Crystal & Space group & System & Functional & Result \\
\hline
CaLa8YSn4Mo8 (001) surface & Imma & - & ML-DFT-r2SCAN & adsorption energy of Cl by r2SCAN -2.95 eV \\
BiIn2Te3 (121) surface & Immm & - & ML-BEEF-vdW, on RPBE's structures & adsorption energy of H by BEEF-vdW 0.42 eV \\
Ra2ThAu6 (11-21) surface & P6/mmm & - & an ML model of the study of adsorption in HSE06 (starting from r2SCAN's structures) & adsorption energy of H by HSE06 -0.32 eV \\
Hf3VP4 (10-13) surface & P3m1 & - & ML-RPBE & adsorption energy of N by RPBE -1.22 eV \\
LiHf3O6 (201) surface & Cm & - & an ML model of the study of adsorption in HSE06+D4 (starting from r2SCAN's structures) & adsorption energy of H by HSE06+D4 -0.66 eV \\
RhZnSi & Pnma & (101) surface & ML-DFT-r2SCAN & adsorption energy of H by r2SCAN -0.27 eV \\
HgP2 (0001) surface & P-3m1 & - & an ML model of the study of adsorption in HSE06 (starting from r2SCAN+rVV10's structures) & adsorption energy of CO by HSE06 0.07 eV \\
SrHf3CN3 & Pm-3m & (100) surface & ML-DFT-r2SCAN & adsorption energy of H by r2SCAN -0.53 eV \\
Ag (110) surface & Fm-3m & - & an ML model of the study of adsorption in HSE06+D4 (starting from r2SCAN's structures) & adsorption energy of F by HSE06+D4 -0.08 eV \\
AgSn4Se6 (101) surface & Cm & - & ML-RPBE & adsorption energy of H by RPBE 0.01 eV \\
Rh3GeZn5 (11-20) surface & P31m & - & ML-RPBE & adsorption energy of S by RPBE -0.98 eV \\
Ni3Mo (100) surface & Fm-3m & - & an ML model of the study of adsorption in HSE06 (starting from r2SCAN's structures) & adsorption energy of H by HSE06 -0.87 eV \\